Calculated results with some random noise added

zincblende GaAs (space group No. 216), As_Ga-C_As
functional: approximate HSE06
binding energy (positive if they attract) (As_Ga(+1) + C_As(-1) → As_Ga–C_As(0)): 0.17 eV

HfZrO4 (space group Pc), Al on Zr's site next to F on O's site, an ordered alloy
functional: approximate HSE06
binding energy (positive if they attract) (Al_Zr(-1) + F_O(+1) → Al_Zr–F_O(0)): 0.64 eV

wurtzite GaN (space group P63mc), Ca on Ga's site next to Ge on Ga's site
functional: approximate HSE06
binding energy (positive if they attract) (Ca_Ga(0) + Ge_Ga(+1) → Ca_Ga–Ge_Ga(+1)): -0.05 eV

alpha-Al2O3, Ga_Al-Ti_Al
functional: approximate HSE06
binding energy (positive if they attract) (Ga_Al(0) + Ti_Al(+1) → Ga_Al–Ti_Al(+1)): 0 eV